{"formula": "Cd₂Zn₂N₂IBr(102) surface", "sg": "Pbca", "xc": "ML-r²SCAN+rVV10", "surface energy σ [J/m2]": 0.64}
{"formula": "Ho₂Sc₄O₉", "sg": "Ia-3", "xc": "ML-DFT (r2SCAN)", "average linear thermal expansion coefficient at room temperature [ppm/K]": 6.8}
{"formula": "CrGeTe₃ (0001) on top of Si₂CN₄ (100)", "xc": "ML-r²SCAN+rVV10 with HSE06 band edges", "VBO (film − the substrate) [eV]": 1.89}
{"formula": "S₄H₁₆I₄N₂O₂Sn", "sg": "P2₁/c", "xc": "ML-r²SCAN+rVV10", "hole effective mass [m₀]": 2.36}
{"formula": "ScNbSn", "sg": "P4/nmm", "case": "(110) surface", "xc": "ML-DFT (r2SCAN)", "workfunction [eV]": 3.88}
{"formula": "InAsTe3", "sg": "R3m", "case": "(10-11) surface", "xc": "ML-DFT (r2SCAN)", "surface energy σ [J/m2]": 0.19}
{"formula": "Zn₂GeS₄", "sg": "P4₁22", "case": "V_S migration, ion charge: -2, path: the easiest", "xc": "ML-HSE06 on a learned potential's paths", "diffusion barrier [eV]": 1.10}
{"formula": "trigonal La₂O₃ (01-11) on top of SiGe (110), lattice match 2", "xc": "ML-r²SCAN+rVV10 with HSE06 band edges", "VBO (film − the substrate) [eV]": -3.26}
{"formula": "KAcTe₂", "sg": "Fm-3m", "xc": "ML-hybrid DFT (HSE06)", "predicted electronic band gap [eV]": 2.36}
{"formula": "amorphous Zr67Ti26Al7 oxide", "xc": "ML-r²SCAN+rVV10", "remark": "a learned potential made the glass", "energy of formation from the elements [eV/atom]": -3.55}
{"formula": "Sm₃CuGeS₇(10-10) surface", "sg": "P6₃", "xc": "ML-r²SCAN+rVV10", "surface energy σ [J/m2]": 0.85}
{"formula": "Sr₂YGaTe₅", "sg": "P-1", "xc": "ML-hybrid DFT (HSE06)", "predicted electronic band gap [eV]": 1.48}
{"formula": "PtAl₂ contact to BP (001)", "xc": "ML-DFT (r2SCAN)", "γ_int [J/m2]": 1.32}
{"formula": "Ni₂₄Ca₇MgO₃₂", "sg": "R3m", "xc": "ML-DFT (r2SCAN)", "bulk modulus B [GPa]": 180}
{"formula": "LaTi₇N₈", "sg": "Fm-3m", "xc": "ML-DFT (r2SCAN)", "G [GPa]": 156}
{"formula": "amorphous Se42Te58", "xc": "ML-r²SCAN+rVV10", "remark": "a learned potential made the glass", "Young's modulus [GPa]": 17.2}